Task: estimate the ML-r²SCAN+rVV10 with HSE06 band edges result for a Br-on-S substitution in monoclinic Rb4Ge2S3O3 (P2) (remark: further charges may be stable).
Answer: (+/0) CTL above the VBM 2.46 eV

Q: What does ML-HSE06 give for orthorhombic WPdBaO6 (Pmn21)?
A: The estimated band-gap energy is 2.44 eV.

Q: What does ML-r²SCAN+rVV10 give for orthorhombic SnZnAsP (I212121)?
A: The lattice contribution to the thermal conductivity at 300 K (directional average, single isotope per element, r2SCAN + BTE) is 24.8 W/mK.

Q: What does ML-r²SCAN with HSE06's shift give for amorphous Ge54Nb32Si14 oxide (remark: a learned potential made the glass; this method failed a lab check)?
A: The estimated optical band gap (Tauc) is 4.79 eV.